Learned estimates of DFT results for possibly hypothetical materials

With ML-DFT-r2SCAN, we obtain for hexagonal Sc$_7$TiB$_{16}$ (P6/mmm) a highest plasma frequency ω$_p$ in any direction of 4.88 eV.

Calculations on rhombohedral CaCuAu$_4$Ga$_2$ (R$\bar{3}$m) with ML-DFT-r2SCAN yield a highest plasma frequency ω$_p$ in any direction of 7.17 eV.